Approximate values: calculated results with some random noise added.

The predicted E_c − ε(2-/3-) for a Be–Al defect pair (Be_Si–Al_Si) in 4H-CSi (P6_3mc, no. 186), using approximate HSE06, is 1.4 eV.
If approximate HSE06 is used for Ga on Ge's site next to Si on Ge's site in rutile GeO2 (P42/mnm), the resulting E_c − ε(0/1-) is about 3.38 eV.
Estimated E_c − ε(0/1-) for a Cl–As defect pair (Cl_C–As_Si) in 4H-CSi (P6_3mc, no. 186) (approximate HSE06): -0.32 eV.
This section concerns a N–Mg defect pair (N_O–Mg_Hf) in ferroelectric orthorhombic HfO2 (remark: Mg_Hf–N_O(-1) has rearranged away from the named sites; the host may rearrange around Mg_Hf–N_O(-1)), whose E_c − ε(1-/3-) in approximate HSE06 is 3.21 eV.
According to approximate HSE06, the E_c − ε(1-/2-) for a vacancy of Al next to interstitial H in zinc-blende AlAs (F-43m) (remark: v_Al–H_i can rearrange into a lower defect) equals about 1.04 eV.
System: a Mg–C defect pair (Mg_Hf–C_O) in HfO4Zr (Pc, no. 7, long-range-ordered alloy); functional: approximate HSE06; E_c − ε(2-/4-): 1.6 eV.
In approximate HSE06, the E_c − ε(1+/0) associated with a H–N defect pair (H_i–N_O) in tetragonal rutile O2Sn is 2.1 eV.
